Learned estimates of DFT results for real and hypothetical materials (not calculations).

We ran ML-r2SCAN on ZrCuInAs [Imm2] and found that its reflectivity at 450 nm is 50.7 %. When Sr₃Zn₁₀Cu₂Ag₉ [Cmmm, no. 65] is calculated with ML-r2SCAN, the reflectivity at 450 nm is 69.7 %.